- BaZnFeF6 (P42nm, #102): ML-r²SCAN+U effective mass of a hole (m*h) 45 mₑ
- K2InScTe4 (I-4, #82): ML-r²SCAN+rVV10 effective mass of a hole (m*h) 1.07 mₑ
- Ga9Al3O17 (R3m, #160): ML-r2SCAN meta-GGA effective mass of a hole (m*h) 4.7 mₑ
- K2GeO3 (Cmc21, #36): ML-HSE06 with spin-orbit coupling where it matters, averaged at 300 K, over all directions average hole effective mass (HSE06) 6.9 mₑ